O vacancy in Sn(SeO3)2 (space group P21/c) was studied in ML-DD-RSH-CAM (remark: further charges may be stable), where its transition level above valence band (0/-1) equals 5.14 eV.

Within ML-r2SCAN with HSE06 band edges, Ni_W in W2Ag3Na3O6F6 (space group R-3, No. 148) (remark: further charges may be stable) is found to have a transition level above valence band (0/-1) of 1.37 eV.

Within ML-r2SCAN with HSE06 band edges, Li_Ca in Ca6ScAlB6O18 (space group R-3, No. 148) (remark: further charges may be stable) is found to have a transition level above valence band (0/-1) of 1.68 eV.

Within ML-HSE06, H_i in Sc2W3O12 (scandium tungstate) (space group Pbcn, No. 60) (remark: further charges may be stable) is found to have a transition level above valence band (0/-1) of 4.91 eV.

Within ML-r2SCAN with HSE06 band edges, Na on Mg's site in Mg5Zn3Se16 (space group R-3) (remark: further charges may be stable) is found to have a transition level above valence band (0/-1) of 0.29 eV.

N on O's site in Ca3ZrSi2O9 (space group P21/c) was studied in ML-HSE06 (remark: further charges may be stable), where its transition level above valence band (0/-1) equals 2.14 eV.

Within ML-r2SCAN with HSE06 band edges, substitutional vanadium on the Mg site in tilasite (CaMgAsO4F) (remark: further charges may be stable) is found to have a transition level above valence band (0/-1) of 5.83 eV.

Within ML-r2SCAN with HSE06 band edges, N_Ge in Li2GeO3 (lithium metagermanate) (space group Cmc21, No. 36) (remark: further charges may be stable) is found to have a transition level above valence band (0/-1) of 3.55 eV.

C on P's site in ZnGeP2 (space group I-42d) was studied in ML-HSE06 (remark: further charges may be stable), where its transition level above valence band (0/-1) equals 0.02 eV.

Nb on Mg's site in Cu2MgNbS4 (space group Pmn21) was studied in ML-r2SCAN with HSE06 band edges (remark: further charges may be stable), where its transition level above valence band (0/-1) equals 1.32 eV.

N on S's site in Ir2S3 (space group Pbcn) was studied in ML-HSE06 (remark: further charges may be stable), where its transition level above valence band (0/-1) equals 0.29 eV.

Sn_S in SnGa4S4 (space group Pa-3, No. 205) was studied in ML-r2SCAN with HSE06 band edges (remark: further charges may be stable), where its transition level above valence band (0/-1) equals 1.55 eV.

Within ML-r2SCAN with HSE06 band edges, N_S in Ag7PS6 (space group P213, No. 198) (remark: further charges may be stable) is found to have a transition level above valence band (0/-1) of 0.32 eV.

Ga vacancy in Ga9PSe17 (space group Cmc21) was studied in ML-r2SCAN+rVV10 with HSE06 band edges (remark: further charges may be stable), where its transition level above valence band (0/-1) equals 0.56 eV.

Within ML-HSE06, F on S's site in BPS4 (space group I222) (remark: further charges may be stable) is found to have a transition level above valence band (0/-1) of 1.61 eV.

Within ML-HSE06, Cl_S in Ge2SeS (space group P21/m, No. 11) (remark: further charges may be stable) is found to have a transition level above valence band (0/-1) of 1.29 eV.

Within ML-HSE06, Tc vacancy in K3RbTl2Tc3F18 (space group P21/m) (remark: further charges may be stable) is found to have a transition level above valence band (0/-1) of 1.27 eV.

Hf_Si in CaMgSi2O6 (calcium magnesium metasilicate) (space group C2/c, No. 15) was studied in ML-r2SCAN with HSE06 band edges (remark: further charges may be stable), where its transition level above valence band (0/-1) equals 6.62 eV.

V_As in SnAs2Se4 (space group R-3m, No. 166) was studied in ML-HSE06 (remark: further charges may be stable), where its transition level above valence band (0/-1) equals 0.00 eV.

Within ML-HSE06, v_S in CrSc2Rb3S6 (space group C2/m, No. 12) (remark: further charges may be stable) is found to have a transition level above valence band (0/-1) of 2.65 eV.

Within ML-HSE06, Mn on Y's site in Y2Se3 (space group Fddd) (remark: further charges may be stable) is found to have a transition level above valence band (0/-1) of 0.58 eV.

Within ML-HSE06, F_O in Pt3Ca2O8 (space group R-3m, No. 166) (remark: further charges may be stable) is found to have a transition level above valence band (0/-1) of 1.95 eV.

Pd_S in IrS2 (iridium disulfide) (space group Pnma, No. 62) was studied in ML-DD-RSH-CAM (remark: further charges may be stable), where its transition level above valence band (0/-1) equals 0.55 eV.

Nb_Cd in ZnCdS2 (space group P-4m2, No. 115) was studied in ML-r2SCAN with HSE06 band edges (remark: further charges may be stable), where its transition level above valence band (0/-1) equals 2.85 eV.